A fitted model's guesses for possibly hypothetical materials (not calculations)

cubic VH2(111)/hexagonal WS2(0001) by ML-r2SCAN+rVV10 with HSE06 band edges (remark: this method failed a lab check) -> barrier height Φ_Bn 0.52 eV
Sc5PTe4 (11-20) surface (space group R-3m, rhombohedral) by ML-RPBE -> RPBE-calculated carbon adsorption energy ΔE_C* 2.58 eV
Ag4Ga3Al (space group C2/m) by ML-r²SCAN -> bulk elastic modulus 86 GPa
ScNb3 (space group P3m1) by ML-r²SCAN -> bulk elastic modulus 128 GPa
WCo7 (10-12) surface (space group P-6m2, hexagonal) by ML-r²SCAN -> surface energy γ 2.63 J m-2
LuPoBr (space group P422, tetragonal) by ML-r2SCAN+rVV10 -> electron effective mass 0.56 m_e
P6H4BrNO (space group P21/c, monoclinic) by ML-r2SCAN+rVV10 -> electron effective mass 2.71 m_e
Ca2AuAs (space group Fm-3m, cubic), at 300 K by ML-r2SCAN+rVV10 -> lattice thermal conductivity κ_l in the absence of isotopic disorder 1.43 W/m·K
YNbO4 (space group P2/c, monoclinic), antisite Y on the Nb sublattice by ML-HSE (remark: further charges may be stable) -> (0/1−) defect level above the top of the valence band 0.90 eV
SrLuCuSe3 (space group Cmcm) by ML-r²SCAN -> electron effective mass 0.58 m_e
AgAuScSiO4 (space group Pc), (010) surface by ML-r²SCAN -> surface energy γ 0.83 J m-2
La35LuMo6O72 (space group P1, triclinic) by ML-r²SCAN -> high-frequency relative permittivity 4.35
Ca2Ta2CrAs3O16 (space group P2/c) by ML-r²SCAN -> shear modulus 56 GPa
Ti3CoAu (space group Cmcm, orthorhombic) by ML-r²SCAN -> estimated band gap E_g 0.00 eV
In4SnSe7 (space group Pmn21, orthorhombic), at 300 K by ML-r2SCAN+rVV10 -> lattice thermal conductivity κ_l in the absence of isotopic disorder 0.69 W/m·K
GdSeBr (space group P4/nmm), (001) surface, from the bulk band edges by ML-HSE -> ionization potential 6.69 eV
Sc (space group C2/m), dilute Hf solute by ML-r2SCAN+rVV10 -> enthalpy of dissolution of the solute from its elemental form 0.31 eV
film of wolframite-type NiWO4(010) on monoclinic CoGe(001) by ML-r2SCAN+rVV10 (remark: this method failed a lab check) -> interface separation energy 1.65 J m-2
SrMgPd (101) surface (space group P4/nmm, tetragonal) by ML-RPBE -> RPBE-calculated nitrogen adsorption energy ΔE_N* -0.15 eV
BiPO4 (space group C2/c, monoclinic), at 300 K by ML-r²SCAN -> lattice thermal conductivity κ_l in the absence of isotopic disorder 2.75 W/m·K
Sb (210) surface (space group Fm-3m, cubic) by ML-RPBE -> E_ads of COOH (RPBE) 0.26 eV
P4/nmm SnO(001) on Fm-3m BaF2(110) by ML-r2SCAN+rVV10 (remark: this method failed a lab check) -> interface separation energy 0.21 J m-2
Ag2NiCl6 (space group Pnnm, orthorhombic) by ML-r2SCAN+U -> estimated band gap E_g 0.06 eV
interface of PbZrxTi1−xO3 (x = 0.25) with KTaxNb1−xO3 (x = 0.5) on a (001) Ba0.5Sr0.5ZrO3 substrate by an ML model of a dielectric-dependent hybrid+SOC (remark: this method failed a lab check) -> valence-band offset (PbZr0.25Ti0.75O3 minus KTa0.5Nb0.5O3) 0.62 eV